Neural-network predictions (not calculations):

When IrAlTi4 [P4/mcc] is calculated with ML-DFT-r2SCAN, the energy of formation is -0.47 eV per atom. When Ti3BSb [Pm-3m] is calculated with ML-DFT-r2SCAN, the energy of formation is -0.56 eV per atom. When Yb15MgBPd9 [C2/m] is calculated with ML-DFT-r2SCAN, the energy of formation is -0.61 eV per atom. We ran ML-DFT-r2SCAN on V2Rh2CoZnHf2 [P-4m2] and found that its energy of formation is -0.48 eV per atom. We ran ML-DFT-r2SCAN on Pt5Ni [Cmmm] and found that its energy of formation is -0.06 eV per atom. We ran ML-r²SCANh on TlBi7La8B16O48 [R-3] and found that its energy of formation is -2.65 eV per atom. When Zr2CAs [P63/mmc] is calculated with ML-DFT-r2SCAN, the energy of formation is -1.13 eV per atom. When ZnAg4Pd5 [P4/mmm] is calculated with ML-DFT-r2SCAN, the energy of formation is -0.18 eV per atom.